Surrogate-model predictions

Q: What does surrogate r²SCAN+rVV10 give for Fd-3m Pd13Te3(100) deposited on P42/mnm NiF2(100) (remark: this method failed a lab check: work of separation)?
A: The work of separation is 0.75 J m⁻².

Task: estimate the surrogate r²SCAN+rVV10 result for P4/mmm CoPt(001) deposited on I4/mcm Ta2Ni(110).
Answer: work of separation 5.43 J m⁻²

Q: What does surrogate r²SCAN+rVV10 give for P4/mbm V3B2(110) on Fm-3m Co(100)?
A: The work of separation is 5.77 J m⁻².

Task: estimate the surrogate r²SCAN+rVV10 result for Sc(0001)/PbO(001) (remark: this method failed a lab check: a work of adhesion's change between two substrates).
Answer: work of separation 0.85 J m⁻²

Q: What does surrogate r²SCAN+rVV10 give for F-43m GaN(111)A deposited on P42/nmc ZrO2(101)?
A: The work of separation is 2.38 J m⁻².

Q: What does surrogate r²SCAN+rVV10 give for P21/m Nb2Se3(10-1) on P42/mnm SnO2(110) (remark: this method failed a lab check: work of separation)?
A: The work of separation is 0.59 J m⁻².

Task: estimate the surrogate r²SCAN+rVV10 result for Fm-3m Au(111) on P4132 Nb3Al2C(100).
Answer: work of separation 3.31 J m⁻²

Q: What does surrogate r²SCAN+rVV10 give for Fd-3m YIr2(100) deposited on P63/mmc PtSn(10-10)?
A: The work of separation is 3.09 J m⁻².